Machine-learning estimates, not calculations

According to ML-hybrid DFT (HSE06), a substitutional Pt impurity next to a substitutional Au impurity (Pt(C)–Au(C)) in cubic diamond (C) (remark: shallow levels aren't counted) has an E(0/+) - E_VBM of 1.33 eV.
At the surrogate hybrid DFT (HSE06) level, Ge(i) diffusion in CaF2 in Fm-3m, cubic (fluorite-type, charge state 0) shows a migration barrier of 0.89 eV.